Calculated results with some random noise added

Task: estimate the approximate HSE06 result for the C_O-Mg_Hf complex in ferroelectric orthorhombic HfO2.
Answer: +1/-1 charge-state transition energy above the VBM 3.59 eV